Estimated by a model fitted to DFT

| Compound | Theory | Remark | Result |
|---|---|---|---|
| film of NbRu(110) [P4/mmm] on Pd(100) [Fm-3m] | ML-estimated r²SCAN+rVV10 | - | work per unit area to separate the interface into two free surfaces 5.37 J/m2 |
| film of ZrB12(111) [Fm-3m] on PrHg(111) [Pm-3m] | ML-estimated r²SCAN+rVV10 | - | work per unit area to separate the interface into two free surfaces 3.45 J/m2 |
| film of W(100) [Im-3m] on YPd3(100) [Pm-3m] | ML-estimated r²SCAN+rVV10 | - | work per unit area to separate the interface into two free surfaces 4.6 J/m2 |
| film of Cu3Al(001) [Pmmn] on Cu3Ge(001) [Pmmn] | ML-estimated r²SCAN+rVV10 | - | work per unit area to separate the interface into two free surfaces 3.05 J/m2 |
| film of Ni2B(211) [I4/mcm] on Nb21S8(110) [I4/m] | ML-estimated r²SCAN+rVV10 | - | work per unit area to separate the interface into two free surfaces 4.43 J/m2 |
| film of Bi2Ru2O7(111) [Fd-3m] on Co2Al9(101) [P21/c] | ML-estimated r²SCAN+rVV10 | - | work per unit area to separate the interface into two free surfaces 3.19 J/m2 |
| film of PtSb(10-10) [P63/mmc] on YGe3(010) [Cmcm] | ML-estimated r²SCAN+rVV10 | - | work per unit area to separate the interface into two free surfaces 1.9 J/m2 |
| film of WB(001) [I41/amd] on TiTc(100) [Pm-3m] | ML-estimated r²SCAN+rVV10 | - | work per unit area to separate the interface into two free surfaces 6.21 J/m2 |
| film of Ir2Si(010) [Pnma] on LaCrO3(100) [Pnma] | ML-estimated r²SCAN+rVV10 | this method failed a lab check: work of separation | work per unit area to separate the interface into two free surfaces 2.07 J/m2 |
| film of Na(100) [Im-3m] on CoSi(110) [P213] | ML-estimated r²SCAN+rVV10 | - | work per unit area to separate the interface into two free surfaces 1.51 J/m2 |
| film of TaSe3(001) [P21/m] on Pm(0001) [P63/mmc] | ML-estimated r²SCAN+rVV10 | - | work per unit area to separate the interface into two free surfaces 2.49 J/m2 |
| Ca(001) on Si3N4(10−10) (α-silicon nitride structure) | ML-estimated r²SCAN+rVV10 | this method failed its lab check | reversible work per unit area to separate the interface into two free surfaces 2.82 J/m2 |
| film of MoO3(100) [Pnma] on YScO3(001) [Pnma] | ML-estimated r²SCAN+rVV10 | - | work per unit area to separate the interface into two free surfaces 0.8 J/m2 |
| film of Lu(0001) [P63/mmc] on Li3Sb(100) [Fm-3m] | ML-estimated r²SCAN+rVV10 | this method failed a lab check: work of separation | work per unit area to separate the interface into two free surfaces 1.46 J/m2 |
| P21/c Co2Al9(001) on Pnnm CrB4(100) | ML-estimated r²SCAN+rVV10 | - | work per unit area to separate the interface into two free surfaces 4.51 J/m2 |
| Pm-3m TmIn3(100) on Fm-3m CaF2(111) | ML-estimated r²SCAN+rVV10 | this method failed a lab check: work of separation | work per unit area to separate the interface into two free surfaces 0.66 J/m2 |
| film of W(100) [Pm-3n] on Pd3Te2(010) [Cmcm] | ML-estimated r²SCAN+rVV10 | - | work per unit area to separate the interface into two free surfaces 3.44 J/m2 |
| film of HfIr3(100) [Pm-3m] on MoP(10-10) [P-6m2] | ML-estimated r²SCAN+rVV10 | - | work per unit area to separate the interface into two free surfaces 4.92 J/m2 |
| film of TaB2(10-12) [P6/mmm] on InGaSb2(112) [P-4m2] [zincblende (110)] | ML-estimated r²SCAN+rVV10 | this method failed a lab check: work of separation | work per unit area to separate the interface into two free surfaces 2.11 J/m2 |
| film of BiNbO4(100) [Pnna] on MgBe2N2(0001) [P-3m1] | ML-estimated r²SCAN+rVV10 | - | work per unit area to separate the interface into two free surfaces 1.11 J/m2 |
| W(110) bonded to FeB-type TiSi(110) | ML-estimated r²SCAN+rVV10 | this method has passed no lab check, and failed one on pairs that react | reversible work per unit area to separate the interface into two free surfaces 3.91 J/m2 |
| film of YSb(100) [Fm-3m] on Zr5Te4(110) [I4/m] | ML-estimated r²SCAN+rVV10 | - | work per unit area to separate the interface into two free surfaces 0.72 J/m2 |
| film of YGe3(010) [Cmcm] on InSe(0001) [P63/mmc] | ML-estimated r²SCAN+rVV10 | this method failed a lab check: work of separation | work per unit area to separate the interface into two free surfaces 1 J/m2 |
| Al(111) bonded to δ-MoN-type MoN(10−11) | ML-estimated r²SCAN+rVV10 | this method has passed no lab check, and failed one on pairs that react | reversible work per unit area to separate the interface into two free surfaces 2.97 J/m2 |